# A fitted model's guesses for known or invented materials

compound & symmetry & method & imaginary part of the dielectric constant due to interband transitions at 1.5 eV \\
\hline
Al$_{2}$Zn$_{2}$GaPd$_{4}$Au$_{4}$ & P4/mmm, No. 123 & ML-r2SCAN & 11.3 \\
SiSb$_{2}$S & C2/m, No. 12 & ML-r2SCAN & 10.3 \\
Ba$_{2}$Zn$_{6}$Ge$_{3}$ & P-62m, No. 189 & ML-r2SCAN & 17.3 \\
La$_{4}$Zn$_{15}$PtRh$_{2}$ & I4/mmm, No. 139 & ML-r2SCAN & 25.1 \\
CaLaF$_{4}$Si$_{2}$ & P-6m2, No. 187 & ML-r2SCAN & 2.83 \\
Cu$_{11}$ZnGa$_{4}$ & Pm-3m, No. 221 & ML-r2SCAN & 2.73 \\
CuSc2SeS3 & R-3m & ML-r2SCAN & 1.43 \\
Y$_{2}$Al$_{2}$GaSnPd$_{6}$ & Pmm2, No. 25 & ML-r2SCAN & 18.9 \\
Cr$_{4}$NiZn & P4/mmm, No. 123 & ML-r2SCAN & 26.4 \\
Ti$_{10}$Zn$_{3}$Sn$_{2}$Au$_{9}$ & R3m, No. 160 & ML-r2SCAN & 28.2 \\
La6Mg2Co6Ag24As3 & Amm2 & ML-r2SCAN & 26.5 \\
Y$_{2}$AuPd$_{3}$ & Fmmm, No. 69 & ML-r2SCAN & 16.7 \\
MgZnSi & Pmma, No. 51 & ML-r2SCAN & 13.4 \\
BaAgAu & Immm, No. 71 & ML-r2SCAN & 16.8 \\
DyAu3Ga & P4/nmm & ML-r2SCAN & 23.2 \\
Ba$_{2}$Pt$_{3}$AuGa$_{4}$ & P-4m2, No. 115 & ML-r2SCAN & 22.9 \\
V$_{2}$TaGe & P4/mmm, No. 123 & ML-r2SCAN & 31.9 \\
AlZn$_{7}$In$_{6}$GaW$_{4}$ & Pmmm, No. 47 & ML-r2SCAN & 22.5 \\
Tl$_{2}$InSn$_{9}$Ir$_{15}$Pt$_{3}$ & P6$_{3}$/mcm, No. 193 & ML-r2SCAN & 25.7 \\
AgGeO & Pmn2$_{1}$, No. 31 & ML-r2SCAN & 5.84 \\
Sc$_{4}$Pa$_{2}$TePt$_{2}$Se$_{2}$ & Pmmn, No. 59 & ML-r2SCAN & 17.7 \\
YFeCoSn$_{2}$ & I-4m2, No. 119 & ML-r2SCAN & 18.8 \\
Sr$_{10}$FeRh$_{2}$ & I4mm, No. 107 & ML-r2SCAN+rVV10 & 15.1 \\
Ca4YSn5 & P4/mmm & ML-r2SCAN & 15.7 \\